Formula  Space group  Case  Method  Remark  Result
ScAl3Sb4  Cm  Sb_Al  ML-r2SCAN with HSE06 band edges  further charges may be stable  (0/-1) acceptor level above the valence band 1.48 eV
LaLuO3/Ba0.5Sr0.5ZrO3 on KNbO3(001)  -  -  an ML model of a dielectric-dependent hybrid + SOC  this method failed a lab check  barrier height for holes going from LaLuO3 to Ba0.5Sr0.5ZrO3 0.89 eV
rhombohedral BaTiF6(11-20) covered by cubic RuAl(100)  -  -  ML-r2SCAN+rVV10  this method failed a lab check  work of separation 0.74 J/m²
Y3AlS6  R3  -  ML-TASK  -  predicted E_gap 3.22 eV
amorphous Y78Si22 oxide  -  -  ML-r2SCAN  a learned potential made the glass  static relative permittivity εr 15.4
Ga2RuO7  P-1  (001) slab  ML-r2SCAN+rVV10  -  E_vac − E_VBM 7.57 eV
orthorhombic BaSiO3(001) covered by pyrochlore Ca2Ta2O7(110)  -  -  ML-r2SCAN+rVV10  this method failed a lab check  work of separation 1.01 J/m²
Sc dissolved in Ir at 700 K  -  -  ML-r2SCAN  -  grain boundary segregation free energy -0.59 eV